-- ML-estimated bandgap of K2AsTe3O12 is 3.5 eV
HgS0.9Se0.1 (F-43m); ML-estimated band gap E_g; 0.64 electronvolts
The ML-estimated bandgap of K2Mo3Se3O16 (room temperature) is 3.0 eV.
-- ML-estimated band gap of Na4In6Ba3Se14 is 2.34 electron volts